Estimated by a model fitted to DFT

ML-estimated r2SCAN+rVV10 gives δ-Ni2Si(101) grown on cubic SrCl2(111) (remark: this method failed a lab check: work of separation) a work of separation of 0.55 J/m².
ML-estimated r2SCAN+rVV10 predicts that tetragonal AgAlS2(101) grown on cubic NaCl(110) has a work of separation of 0.45 J/m².
ML-estimated r2SCAN+rVV10 gives tetragonal Ta2B(101) grown on monoclinic CoGe(100) a work of separation of 4.36 J/m².
ML-estimated r2SCAN+rVV10 gives cubic LaPt2(110) grown on cubic KTaO3(110) (remark: this method failed a lab check: work of separation) a work of separation of 1.63 J/m².
ML-estimated r2SCAN+rVV10 gives hexagonal KSnAs(10-10) grown on cubic InAs(110) a work of separation of 0.66 J/m².
ML-estimated r2SCAN+rVV10 gives rock-salt InTe(100) grown on hexagonal ScB2(11-20) a work of separation of 1.61 J/m².
ML-estimated r2SCAN+rVV10 gives La(111) deposited on rock salt-type BaO(110) (remark: this method failed a lab check: a work of adhesion's change between two substrates) a work of separation of 1.51 J/m².
ML-estimated r2SCAN+rVV10 gives orthorhombic K2PtS2(011) grown on rhombohedral KLaO2(10-14) a work of separation of 0.42 J/m².
ML-estimated r2SCAN+rVV10 predicts that tetragonal RbN3(100) grown on orthorhombic FeP2(001) has a work of separation of 0.76 J/m².
ML-estimated r2SCAN+rVV10 gives Cd(0001) deposited on orthorhombic perovskite-type YAlO3(001) (remark: this method failed a lab check: a work of adhesion's change between two substrates) a work of separation of 0.63 J/m².
ML-estimated r2SCAN+rVV10 predicts that orthorhombic Mo2C(101) grown on 1T-PtTe2(0001) has a work of separation of 2.09 J/m².
ML-estimated r2SCAN+rVV10 predicts that Zr(0001) deposited on YB-terminated aluminium diboride-type YB2(11−21) (remark: this method has passed no lab check, and failed one on pairs that react) has a work of separation of 3.47 J/m².
ML-estimated r2SCAN+rVV10 gives orthorhombic LaInO3(100) grown on hexagonal WSe2(0001) a work of separation of 0.44 J/m².
ML-estimated r2SCAN+rVV10 gives tetragonal V8N(100) grown on orthorhombic BiInO3(010) (remark: this method failed a lab check: work of separation) a work of separation of 3.96 J/m².
ML-estimated r2SCAN+rVV10 predicts that rhombohedral CuInO2(01-12) grown on wurtz-stannite Cu2CdSiS4(010) has a work of separation of 0.71 J/m².
ML-estimated r2SCAN+rVV10 gives Cmcm NbB(010) on I4/m Nb5Se4(110) a work of separation of 2.83 J/m².